Compound; Space group; Functional; Predicted band gap [eV]
HgRhLa; Cmcm, no. 63; ML-r2SCAN; 0.0